At the ML-DFT (r2SCAN) level, Y4IrInGe4 (C2/m) shows a shear modulus of 55 GPa.

At the ML-r²SCAN+rVV10 level, Rb4K4Hg3BeTe4 (P4mm) shows a shear modulus of 8.8 GPa.

According to ML-r²SCAN+U, trigonal B2CaO6W (P-3, no. 147) has a shear modulus of 50 GPa.

According to ML-r²SCAN+U+rVV10, Ca3CuO6 (P2/m) has a shear modulus of 41.5 GPa.

According to ML-DFT (r2SCAN), Ba2NbSn6Pt2 (Cmmm) has a shear modulus of 31.7 GPa.

According to ML-DFT (r2SCAN), tetragonal AsPdRhScSn (P4/nmm, no. 129) has a shear modulus of 28.6 GPa.

At the ML-DFT (r2SCAN) level, tetragonal GaRe2 (P4/nmm, no. 129) shows a shear modulus of 135 GPa.

According to ML-DFT (r2SCAN), rhombohedral CaRh17Y (R3m, no. 160) has a shear modulus of 97 GPa.

According to ML-r²SCAN+rVV10, monoclinic As4Ba2Be2U (C2/m, no. 12) has a shear modulus of 35.3 GPa.

At the ML-DFT (PBEsol) level, rhombohedral C3NSe3Y8 (R-3m, no. 166) shows a shear modulus of 68 GPa.

At the ML-DFT (r2SCAN) level, rhombohedral Au4CuGe3Zr2 (R-3m, no. 166) shows a shear modulus of 26.5 GPa.

At the ML-DFT (r2SCAN) level, tetragonal FeTc8 (I4/mmm, no. 139) shows a shear modulus of 127 GPa.